Output of a DFT surrogate for materials that may not exist (not simulated directly).

When the baddeleyite-type ZrO2(001)/Mo(110) interface is calculated with ML-r2SCAN+rVV10 with HSE06 band edges, the n-SBH is 1.17 eV.
When CoAl(110) on LaScO3(010) (orthorhombic perovskite structure) is calculated with ML-r2SCAN+rVV10 with HSE06 band edges, the n-SBH is 2.92 eV.
When the YF3(010)/Bi(0001) interface is calculated with ML-r2SCAN+rVV10 with HSE06 band edges, the n-SBH is 3.72 eV.
We ran ML-r2SCAN+rVV10 with HSE06 band edges on the YF3(111)/Cu(001) interface and found that its n-SBH is 4.02 eV.
We ran ML-r2SCAN+rVV10 with HSE06 band edges on Nb(110) on SrF2(111) (fluorite structure) and found that its n-SBH is 2.46 eV.
We ran ML-r2SCAN+rVV10 with HSE06 band edges on TiN(001) on LiYF4(101) (scheelite structure) and found that its n-SBH is 2.59 eV.
When the YF3(111)/Pt(001) interface is calculated with ML-r2SCAN+rVV10 with HSE06 band edges, the n-SBH is 5.18 eV.
When the baddeleyite-type ZrO2(001)/Pt3Sn(111) interface is calculated with ML-r2SCAN+rVV10 with HSE06 band edges, the n-SBH is 1.70 eV.
We ran ML-r2SCAN+rVV10 with HSE06 band edges on the corundum-type Ga2O3(11−20)/Cu(111) interface and found that its n-SBH is 0.82 eV.
When the MgF2(100)/Pb(001) interface is calculated with ML-r2SCAN+rVV10 with HSE06 band edges, the n-SBH is 1.88 eV.
We ran ML-r2SCAN+rVV10 with HSE06 band edges on CuZn(110) on MgF2(100) (rutile structure) and found that its n-SBH is 2.70 eV.
We ran ML-r2SCAN+rVV10 with HSE06 band edges on the LiYF4(101)/Zn(0001) interface and found that its n-SBH is 3.87 eV.